Estimates for ideal, clean interfaces

Within estimated r²SCAN+rVV10, the CrB(111) (Cmcm)/ZrGe(001) (Pnma) interface is found to have a work of separation of 2.66 J/m².
the BaPd(010) (Cmcm)/Ge(100) (Fd-3m) interface was studied in estimated r²SCAN+rVV10 (remark: this method failed a lab check: work of separation), where its work of separation equals 1.6 J/m².